Within ML-r²SCAN+rVV10, amorphous Mg71Mo18O11 at 2.517 g/cm³ (remark: a learned potential made the glass) is found to have a modulus of elasticity of 77 GPa.
Within ML-r²SCAN+rVV10, glassy Ti-Al-O-N (cation ratio Ti:Al = 51:49, N/(N+O) = 0.25) (remark: a learned potential made the glass) is found to have a modulus of elasticity of 160 GPa.
Within ML-r²SCAN+rVV10, glassy Al–C–H (44 at.% Al, 44 at.% C and 12 at.% H, 2.502 g/cm3) (remark: a learned potential made the glass) is found to have a modulus of elasticity of 221 GPa.
Within ML-r²SCAN+rVV10, glassy InZnNbHfOx (In:Zn:Nb:Hf = 54:23:15:8) (remark: a learned potential made the glass) is found to have a modulus of elasticity of 105 GPa.